At the ML-r2SCAN+rVV10 level, Rb3Ga6Ag2Cl19 [R-3] shows an elastic stiffness C12 of 10 GPa.
According to ML-r2SCAN+U, KCrP2O7 [P21/c] has an elastic stiffness C12 of 37 GPa.